## Ta₄Ag₃LiO₁₂(112̄0) (space group R3c, no. 161)
ML-r²SCAN+rVV10 results
ionization potential (IP): 6.4 eV

## SrY2F8 (space group C2/m), (10-1) surface
ML-DFT-r2SCAN results
ionization potential (IP): 8.8 eV